Rough figures, taken from calculations and perturbed at random.

Result for Ga on Al's site next to O on N's site in wurtzite AlN (P63mc), approximate hybrid DFT (HSE06) level, E_bind (neutral pair from neutral constituents, > 0 is attractive): about 0.68 eV.
Method: approximate r2SCAN+rVV10; property: W_sep; structure: SiO2(001) (I-42d) deposited on BaTe(100) (Fm-3m); value: about 1.57 J m-2.
The valence-band offset (HfSeS minus SnO) obtained with approximate r2SCAN+rVV10 with HSE06 band edges for SnO on HfSeS (remark: this method failed a lab check: barrier for holes) is about -0.28 eV.
For a system consisting of chlorine hopping between interstitial positions in tetragonal zirconia (P42/nmc, #137, q = -1) (remark: The r2SCAN search in the smaller supercell gave a path whose top lies 0.7 eV above this path's highest saddle in that same cell; With this defect the whole of the smaller supercell can distort from the tetragonal structure, and fall in r2SCAN by 1.8 eV; The lowest form's or the saddle's largest moves, in the smaller cell and then in HSE06, add up to over 0.8 Å, so HSE06's value is less sure), the approximate DFT (r2SCAN) upper bound on the 3D migration barrier is about 1.5 eV.
For the E_bind ((Ti_Hf-Zr_Hf)^•• formed from Ti_Hf^•• + Zr_Hf^×, > 0 is attractive) of a defect pair of titanium substituting for hafnium and zirconium substituting for hafnium in hafnium oxide (Pca21, #29) (remark: the host may rearrange around Ti_Hf(+2)), approximate hybrid DFT (HSE06) yields about -0.38 eV.
Approximate hybrid DFT (HSE06) predicts the metastable (2+/+) thermodynamic transition level below the conduction band edge for a defect pair of sulfur substituting for arsenic and tin substituting for gallium in zinc-blende gallium arsenide (F-43m, #216) to be about 0.30 eV.
Our approximate r2SCAN+rVV10 estimate of the W_sep for Pt2Ge3(100) (Pnma) deposited on W2C(101) (Pbcn) is about 3.86 J m-2.
The migration barrier in all three dimensions for He migration by the interstitial mechanism in ZnSe (F-43m, zinc-blende, charge 0), according to approximate hybrid DFT (HSE06), is 0.65 eV.
With approximate hybrid DFT (HSE06), the (+/-) thermodynamic transition level below the conduction band edge for a defect pair of beryllium substituting for gallium and nitrogen substituting for oxygen in β-gallium oxide (remark: Be_Ga–N_O(+1) is lower with its parts further apart) is about 1.4 eV.
In the approximate DFT (r2SCAN) description of the Ti(Bi) alloy at 450 K, the segregation free energy at grain boundaries (ΔF_seg) is -0.66 eV.
If approximate r2SCAN+rVV10 is used for YH2(110) (Fm-3m) deposited on As2Te3(001) (C2/m) (remark: this method failed a lab check: work of separation), the resulting W_sep is 1.62 J m-2.
The approximate DFT (r2SCAN) functional places the energy of the interstitial configuration at the interface, measured from the primary interface site for F as an interstitial at the interface of Si0.5Ge0.5 on Ge(001) (1.55×10¹⁴ per cm²) (remark: the alloy is an ordered stand-in) at about 0.1 eV.
If you need the valence-band offset (AgAlSe2 minus ZnS) for an AgAlSe2(101) (I-42d)/ZnS(100) (F-43m) junction, approximate r2SCAN+rVV10 with HSE06 band edges gives about 1.06 eV.
Q: What is the approximate DFT (r2SCAN) energy on the substitutional site in the first atomic layer of Si relative to the main interface site for substitutional Mg on Ge or Si sites at the Ge/Si(110) interface (sheet concentration of 1.59×10¹⁴ atoms/cm²)? A: about 0.63 eV.
Applied to PbTiO3/LaScO3 grown on GdScO3(001) (remark: this method failed a lab check: barrier for electrons), approximate dielectric-dependent hybrid+SOC gives the conduction-band offset (LaScO3 minus PbTiO3) as 2.61 eV.
Using approximate r2SCAN (VASP, relaxed, spin orbit: False), we find that the segregation energy with respect to a bulk site for a-Ti0.62Si0.38/Si contact sample #2 with Si-site Sn in the film (site #5, neighbors 8 × Ti, 1 × Si) is 0.74 eV.
